Machine-learning estimates for materials that may not exist (not calculations).

Calculations on Ra2SrTh3W3N12 (P21/m) with ML-DFT (r2SCAN) yield a hole eff. mass of 3.2 m0.